Surrogate-model predictions for known or invented materials:

Calculations on a silicon-for-gallium substitution (Si(Ga)) in nickel gallate (NiGa2O4) in P21/c with ML-HSE06 (remark: further charges may be stable) yield a (+/0) defect level above the top of the valence band of 3.7 eV.
Calculations on the MgN0.18O0.73/GaN heterojunction with ML-r2SCAN with hybrid band edges (remark: a learned potential made the glass; this method failed a lab check) yield a ΔE_c (Mg1O0.73N0.18 relative to GaN) of 0.1 eV.
Calculations on a β-Ga2O3/β-Al0.25In0.5Ga1.25O3 heterostructure on a (010) β-Al1.25In0.5Ga0.25O3 substrate with an ML model of a dielectric-dependent hybrid with spin–orbit coupling (remark: this method failed a lab check) yield a conduction-band offset (β-Al0.25In0.5Ga1.25O3 minus β-Ga2O3) of -0.3 eV.
Calculations on Nb(110) on ZrSiO4(101) (zircon structure) with ML-r2SCAN+rVV10 with HSE06 band edges yield an electron Schottky barrier of 2.0 eV.
Calculations on a nitrogen-for-oxygen substitution (N(O)) in cobalt monoxide (CoO) in Fm-3m with ML-HSE06 (remark: further charges may be stable) yield a (+/0) defect level above the top of the valence band of 0.4 eV.
With ML-r2SCAN+rVV10, we obtain for RbHg2InS4 in I222 an estimated band gap of 2.0 eV.
Calculations on a Cu(111)/ZrO2(001) (tetragonal zirconia structure) stack with ML-r2SCAN+rVV10 (remark: this method failed a lab check) yield a work of separation W_sep of 0.9 J/m².
With ML-r2SCAN with HSE06 band edges, we obtain for a nitrogen-for-oxygen substitution (N(O)) in lutetium pyrosilicate (Lu2Si2O7) in C2/m (in the growth limit that most favours this defect) (remark: further charges may be stable) a defect formation energy with E_F halfway between the VBM and CBM of 1.8 eV.
Calculations on the Ti2Ga3/ZnS(110) contact with ML-r²SCAN yield an interfacial energy σ of 0.6 J/m².
Calculations on a Fe(110)/Hf-terminated SrHfO3(101) (orthorhombic perovskite type) stack with ML-r2SCAN+rVV10 with HSE06 band edges yield an electron Schottky barrier of 2.4 eV.
With ML-r²SCAN, we obtain for a neutral carbon vacancy (V(C)) in Ta3C in Pnma (C-rich limit) an E_f of 2.9 eV.
Calculations on Ge3H12Li2N6O7S in C2/c with ML-r2SCAN+rVV10 yield a shear modulus of elasticity of 17 GPa.
With ML-r²SCAN, we obtain for Ga4Sc2O9(010) in C2/c a surface energy γ of 1.4 J/m².
Calculations on RaNb2P4O14 in Cm with ML-r2SCAN+U yield an effective hole mass of 6 m_0.
Calculations on a-(SiO2)0.67(ZrO2)0.21(WO3)0.1(GeO2)0.02 with ML-r²SCAN (remark: a learned potential made the glass) yield a dielectric constant κ (static) of 6.2.
With ML-r2SCAN+rVV10, we obtain for manganese phosphorus trisulfide (MnPS3) in P-31m an estimated band gap of 1.9 eV.
Calculations on AgMg2AlSe4 in Pmn21 with ML-r²SCAN (remark: without LO-TO splitting) yield a highest Γ-point phonon frequency of 365 cm^-1.
With ML-r²SCAN, we obtain for Ca2GeAs2(110) in P42/mbc a work function of 3.7 eV.
With ML-HSE06, we obtain for C7H3KN2O6(001) in P21/c (from the bulk band edges) an ionization energy of 7.0 eV.
With ML-r2SCAN+rVV10, we obtain for a-(MgO)0.95(BaO)0.05 (remark: a learned potential made the glass) a mass density ρ_m of 3.2 g/cm³.
With ML-r²SCAN, we obtain for Ga3Zn2Sc3Hf3Ca2 in Cm an E_f of -0.4 eV atom⁻¹.
Calculations on a-Si42Se32S26 (at.%) with ML-r²SCAN (remark: a learned potential made the glass) yield a dielectric constant κ (static) of 6.3.
Calculations on Zn2CdMgTe4(102) in I-42m (from the bulk band edges) with ML-r2SCAN+rVV10 yield an ionization energy of 5.6 eV.
Calculations on NH4ZrF5·H2O in P21/c with ML-r2SCAN+rVV10 yield a shear modulus of elasticity of 17 GPa.